Rough figures, taken from calculations and perturbed at random

c-elemental silicon, zinc on a lattice site complexed with tin on a lattice site; approximate hybrid DFT (HSE06); binding energy (positive if they attract) (Sn_Si(0) + Zn_Si(-2) → Sn_Si–Zn_Si(-2)): 0.25 eV